interface between Ga(010) and VN(001) (rock salt type) by ML-r²SCAN+rVV10 (remark: this method failed a lab check) -> work of separation 1.19 J/m²